Crystal & Symmetry & Case & Functional & Remark & Result \\
\hline
Rb2Sn2O3 & R-3m & neutral O vacancy, O-rich & ML-r2SCAN meta-GGA & - & formation enthalpy 4.57 eV \\
F2 Ho1 Pr1 Te2 & P2$_{1}$ & - & ML-r2SCAN meta-GGA & without LO-TO splitting & top zone-centre optical mode 334 cm^-1 \\
B2 S6 Sr1 Te2 & P$\bar{1}$ & - & ML-r²SCAN+rVV10 & - & electron effective mass 0.86 m_0 \\
bilayer HfTeS & - & - & ML-r²SCAN+rVV10 & this method failed a lab check & interfacial work of separation 0.278 J m-2 \\
Ce1 N4 Sc2 Y1 & P2/m & - & ML-r2SCAN meta-GGA & - & plasma energy 2.53 eV \\
YZn on In2AsP(001) & - & - & ML-r2SCAN meta-GGA & - & areal energy density of the interface -1.51 J m-2 \\
K4NaCe3O12 & Im-3m & - & ML-r2SCAN meta-GGA & - & electron effective mass 13.7 m_0 \\
Al1 Mn4 Ta1 & F$\bar{4}$3m & (100) slab & ML-r2SCAN meta-GGA & - & WF 4.18 eV \\
Hf2 Lu2 O7 & C2/m & - & ML-DD-r²SCANH with spin-orbit coupling & - & predicted electronic band gap 7.11 eV \\
Y(0001)–BaO(001) interface & - & - & ML-r²SCAN+rVV10 with HSE06 band edges & - & n-type Schottky barrier height -0.07 eV \\
Ag3 Rb1 S1 Se1 & C2/m & - & ML-r2SCAN meta-GGA & - & bulk modulus B$_{0}$ 30.0 GPa \\
Ti$_{3}$C$_{2}$Cl$_{2}$/monolayer WSSe (S side down) contact & - & - & ML-r²SCAN+rVV10 & - & unrelaxed work of separation W$_{sep}$ 0.29 J m-2 \\
O13 Sr5 Ti5 & R$\bar{3}$m & - & ML-r2SCAN meta-GGA & - & formation energy per atom -3.25 eV/atom \\
amorphous SiO2/HfO2 with an oxide layer of 75% Ag and 25% Pr & - & - & ML-r2SCAN meta-GGA & a learned potential made the glass; this method failed a lab check; the HfO2 is largely crystalline & ΔV$_{th}$ -0.892 V \\
Ba1 Ca2 O8 P2 & R$\bar{3}$ & - & ML-HSE06 hybrid DFT & - & predicted electronic band gap 7.46 eV \\
Mo1 N2 P6 S8 Ti8 & P1 & - & ML-HSE06 hybrid DFT & - & predicted electronic band gap 0.00 eV \\
Ni2MnSn & P-3m1 & (0001) surface & ML-r2SCAN meta-GGA & - & surface energy per unit area 1.14 J m-2 \\
Si/a-Sc$_{0.7}$Ga$_{0.3}$O$_{1.5}$ interface & - & - & ML-r²SCAN with hybrid band edges & a learned potential made the glass; this method failed a lab check & conduction band offset of Sc$_{0.7}$Ga$_{0.3}$O$_{1.5}$ with respect to Si 1.21 eV \\
Sn1 Te1 & Pnma & cobalt at the tin position & ML-r²SCAN+rVV10 with HSE06 band edges & further charges may be stable & acceptor level (0/-) above E$_{v}$ 0.31 eV \\
amorphous Ge$_{9}$Te$_{58}$S$_{33}$ & - & - & ML-r²SCAN+rVV10 & a learned potential made the glass & formation energy per atom (E$_{form}$) 0.03 eV/atom \\
C$_{5}$H$_{4}$ClNO$_{3}$S & P2$_{1}$/c & (010) slab & ML-r²SCAN+rVV10 & - & valence band maximum below the vacuum level 6.36 eV \\
CdSe/Hg0.125Cd0.8125Mg0.0625S0.9375Se0.0625 on GaSb(001) & - & - & ML-HSE06 + SOC & this method failed a lab check & conduction band offset of Hg$_{0.125}$Cd$_{0.8125}$Mg$_{0.0625}$S$_{0.9375}$Se$_{0.0625}$ with respect to CdSe 0.03 eV \\
NaSbS3 & R-3 & at 300 K & ML-r²SCAN+rVV10 & - & k$_{L}$ (no isotope scattering) 3.3 W m⁻¹ K⁻¹ \\
Bi2 S2 Te1 & R$\bar{3}$m & - & ML-r²SCAN+rVV10 & - & isotopically pure average lattice thermal conductivity at 300 K (r2SCAN, BTE) 1.84 W m⁻¹ K⁻¹ \\